Estimates, from a fitted model

ML-estimated E_g [eV]
O7Ru2Nd1.92Pr0.08, 0.35
BaLi2GeSe3.2Te0.8, 2.0
Sb0.08Ru0.92I3 (P63/mcm), 1.0
Co0.54Ni0.46Cl2, 3.4
Zn4InCdGaTe8, 1.6
ErBrO, 5.6
Cu2HgSbO4, 1.4
NaI0.97Br0.03, 5.7
Ag2SrGe0.99Si0.01S4, 1.8
Li2SnS6Pt3, 1.3
RbGaHgSe3, 2.2
KCeCuTe3, 1.0
Ag0.8Na0.2Cl, 3.3
Sn0.85Ge0.15O, 1.8
SrZnGeSe4, 2.5
NaBi(PSe3)2, 1.4
P2Sr4Se6O21, 4.8
K2SnBr3I3 (Fm-3m, cubic), 1.7
Mg0.3Cd0.7Cu2SnSe2S2, 1.2
Ag2PdSnSe4, 0.76
Gd1.2Y0.8NCl3, 3.6
TaKS2O7, 4.4
ZnBiO2Cl, 3.2
C2Eu2MgO7, 2.9